A fitted model's guesses for materials that may not exist (not simulated directly):

ML-DD-r2SCANH with spin-orbit coupling run on CdInAgSn2Te6 (space group P21/m) finished: DD-r²SCANH Eg(min. direct) − Eg(fundamental) = 0.151 eV
ML-DD-r2SCANH with spin-orbit coupling run on VSiBiO6 (space group P-3, #147) finished: DD-r²SCANH Eg(min. direct) − Eg(fundamental) = 0.097 eV
ML-DD-r2SCANH with spin-orbit coupling run on SnSi35C36 (space group P3m1) finished: DD-r²SCANH Eg(min. direct) − Eg(fundamental) = 1.511 eV
ML-DD-r2SCANH with spin-orbit coupling run on AgAlTeSe (space group I212121, #24) finished: DD-r²SCANH Eg(min. direct) − Eg(fundamental) = 0.003 eV
ML-DD-r2SCANH with spin-orbit coupling run on CeCdPTe (space group P3m1, #156) finished: DD-r²SCANH Eg(min. direct) − Eg(fundamental) = 0.089 eV
ML-DD-r2SCANH with spin-orbit coupling run on Mg4ZnSe5 (space group P2/c, #13) finished: DD-r²SCANH Eg(min. direct) − Eg(fundamental) = 0.097 eV
ML-DD-r2SCANH run on LiPN5H2 (space group P21/c, #14) finished: DD-r²SCANH Eg(min. direct) − Eg(fundamental) = 0.043 eV
ML-DD-r2SCANH with spin-orbit coupling run on Pu3HfAlGa3O14 (space group Pbam, #55) finished: DD-r²SCANH Eg(min. direct) − Eg(fundamental) = 0.027 eV
ML-DD-r2SCANH with spin-orbit coupling run on NaTiBiO4 (space group P4122, #91) finished: DD-r²SCANH Eg(min. direct) − Eg(fundamental) = 0.033 eV
ML-DD-r2SCANH with spin-orbit coupling run on Hg2Si3O7 (space group P-421m, #113) finished: DD-r²SCANH Eg(min. direct) − Eg(fundamental) = 0.053 eV
ML-DD-r2SCANH with spin-orbit coupling run on ThZr6Pb3O20 (space group Cc) finished: DD-r²SCANH Eg(min. direct) − Eg(fundamental) = 0.027 eV
ML-DD-r2SCANH with spin-orbit coupling run on BaSO4 (space group P21/c) finished: DD-r²SCANH Eg(min. direct) − Eg(fundamental) = 0.022 eV
ML-DD-r2SCANH with spin-orbit coupling run on MgGa3GeP5 (space group C2221, #20) finished: DD-r²SCANH Eg(min. direct) − Eg(fundamental) = 0.039 eV
ML-DD-r2SCANH run on Na4CaO3 (space group R-3m, #166) finished: DD-r²SCANH Eg(min. direct) − Eg(fundamental) = 0.006 eV
ML-DD-r2SCANH with spin-orbit coupling run on Ag2SrV4O12 (space group P4/nbm) finished: DD-r²SCANH Eg(min. direct) − Eg(fundamental) = 0.012 eV
ML-DD-r2SCANH with spin-orbit coupling run on Ag2ZnSiSe4 (space group I-4) finished: DD-r²SCANH Eg(min. direct) − Eg(fundamental) = 0.008 eV
ML-DD-r2SCANH with spin-orbit coupling run on SrInCuSe3 (space group Cmcm, #63) finished: DD-r²SCANH Eg(min. direct) − Eg(fundamental) = 0.022 eV
ML-DD-r2SCANH with spin-orbit coupling run on Ca2ScB2N4Cl (space group P-3m1) finished: DD-r²SCANH Eg(min. direct) − Eg(fundamental) = 0.146 eV
ML-DD-r2SCANH with spin-orbit coupling run on Ca5Sb2O2 (space group Ima2, #46) finished: DD-r²SCANH Eg(min. direct) − Eg(fundamental) = 0.029 eV
ML-DD-r2SCANH with spin-orbit coupling run on CsKGa2TaO5(AsO4) (space group Pm, #6) finished: DD-r²SCANH Eg(min. direct) − Eg(fundamental) = 0.026 eV
ML-DD-r2SCANH with spin-orbit coupling run on Y3BS6 (space group Cmc21, #36) finished: DD-r²SCANH Eg(min. direct) − Eg(fundamental) = 0.057 eV
ML-DD-r2SCANH with spin-orbit coupling run on BaCa3Zr2Ti2O12 (space group R3m) finished: DD-r²SCANH Eg(min. direct) − Eg(fundamental) = 0.005 eV
ML-DD-r2SCANH with spin-orbit coupling run on Li6SrMg4Si2Te2S2 (space group R-3m) finished: DD-r²SCANH Eg(min. direct) − Eg(fundamental) = 0.854 eV
ML-DD-r2SCANH run on TaIn2MoCl4F6 (space group Cm, #8) finished: DD-r²SCANH Eg(min. direct) − Eg(fundamental) = 0.064 eV